Surrogate-model predictions

1. film of CoB(210) on Mg2Sn(110): estimated r2SCAN+rVV10 (remark: this method failed a lab check: work of separation) separation work 2.2 J/m²